Estimates for ideal, clean interfaces

## zirconium trisulfide (001) with a nickel(100) overlayer
estimated r2SCAN+rVV10 results
remark: this method failed a lab check: work of separation
work of separation: 2.1 J/m²

## InGaSb2(100) [zincblende (110)] with a pentatitanium trisilicide (10-10) overlayer
estimated r2SCAN+rVV10 results
remark: this method failed a lab check: work of separation
work of separation: 2.3 J/m²

## BaCu2Se2(101) with an Ag2BaS2(0001) overlayer
estimated r2SCAN+rVV10 results
work of separation: 0.7 J/m²

## hexagonal yttrium disilicide (11-20) with a V3Sb(111) overlayer
estimated r2SCAN+rVV10 results
work of separation: 3.3 J/m²

## Pt-ended PtCoO2(0001) (delafossite structure)/hafnium(0001) interface
estimated r2SCAN+rVV10 results
remark: this method has passed no lab check, and failed one on pairs that react
work of separation: 7.2 J/m²

## VFeSb(100) with a cobalt(II,III) oxide (100) overlayer
estimated r2SCAN+rVV10 results
work of separation: 3.9 J/m²

## copper cadmium tin sulfide (001) with a beryllium telluride (100) overlayer
estimated r2SCAN+rVV10 results
work of separation: 0.8 J/m²

## P-6m2 WC(11-20) on Immm Nb3B4(101)
estimated r2SCAN+rVV10 results
work of separation: 4.7 J/m²

## strontium fluoride (110) with a chrome carbide (001) overlayer
estimated r2SCAN+rVV10 results
remark: this method failed a lab check: work of separation
work of separation: 0.7 J/m²

## calcium molybdate (101) with a niobium diselenide (0001) overlayer
estimated r2SCAN+rVV10 results
remark: this method failed a lab check: work of separation
work of separation: 0.4 J/m²

## hexagonal gallium nitride (11-20) with a Bi2GeO5(110) overlayer
estimated r2SCAN+rVV10 results
work of separation: 0.9 J/m²

## zinc telluride (100) with a Mn2Au(001) overlayer
estimated r2SCAN+rVV10 results
remark: this method failed a lab check: work of separation
work of separation: 1.4 J/m²

## Rh(111) on Si-ended Mo3Si(110) (A15 structure)
estimated r2SCAN+rVV10 results
remark: this method has passed no lab check, and failed one on pairs that react
work of separation: 4.7 J/m²

## P4/mmm FePt(001) on P4/mmm MnAl(001)
estimated r2SCAN+rVV10 results
work of separation: 6 J/m²

## niobium diboride (11-20) with a silver(111) overlayer
estimated r2SCAN+rVV10 results
work of separation: 2.3 J/m²

## P-3m1 Ta2C(0001) on Pnma PdGe(111)
estimated r2SCAN+rVV10 results
work of separation: 4.1 J/m²

## yttrium phosphide (100) with a Ti3AlN(100) overlayer
estimated r2SCAN+rVV10 results
work of separation: 2.7 J/m²

## P4/mmm CuAu(101) on R-3 ZnPdF6(01-12)
estimated r2SCAN+rVV10 results
remark: this method failed a lab check: work of separation
work of separation: 1.2 J/m²

## rubidium selenide (110) with a hafnium digermanide (010) overlayer
estimated r2SCAN+rVV10 results
remark: this method failed a lab check: work of separation
work of separation: 0.7 J/m²

## ditungsten boride (211) with a Ti3AlC(100) overlayer
estimated r2SCAN+rVV10 results
work of separation: 4.8 J/m²

## potassium chloride (110) with a ruthenium aluminide (110) overlayer
estimated r2SCAN+rVV10 results
remark: this method failed a lab check: work of separation
work of separation: 0.6 J/m²

## strontium tungstate (001) with an AlTi4N3(0001) overlayer
estimated r2SCAN+rVV10 results
remark: this method failed a lab check: work of separation
work of separation: 2.1 J/m²

## dititanium nitride (110) with a Ru2B3(10-12) overlayer
estimated r2SCAN+rVV10 results
work of separation: 5.3 J/m²

## Na(110) on TiO2(110) (brookite structure)
estimated r2SCAN+rVV10 results
remark: this method failed a lab check: a work of adhesion's change between two substrates
work of separation: 1.4 J/m²

## silver bromide (100) with an iron(110) overlayer
estimated r2SCAN+rVV10 results
remark: this method failed a lab check: work of separation
work of separation: 1.4 J/m²

## Ta3AlC2(0001) with a platinum manganese (110) overlayer
estimated r2SCAN+rVV10 results
work of separation: 4.6 J/m²

## barium hydride bromide (001) with an iridium(100) overlayer
estimated r2SCAN+rVV10 results
remark: this method failed a lab check: work of separation
work of separation: 0.9 J/m²

## barium hexafluorostannate (11-20) with a tantalum diboride (10-11) overlayer
estimated r2SCAN+rVV10 results
remark: this method failed a lab check: work of separation
work of separation: 0.5 J/m²

## strontium sulfide (100) with an YbHg(110) overlayer
estimated r2SCAN+rVV10 results
remark: this method failed a lab check: work of separation
work of separation: 0.8 J/m²

## lanthanum oxyfluoride (101) with an iridium(111) overlayer
estimated r2SCAN+rVV10 results
remark: this method failed a lab check: work of separation
work of separation: 1.3 J/m²

## LiTl(110) with a V3B2(201) overlayer
estimated r2SCAN+rVV10 results
work of separation: 2.4 J/m²

## iridium oxide (100) with a MgAu(110) overlayer
estimated r2SCAN+rVV10 results
work of separation: 3.2 J/m²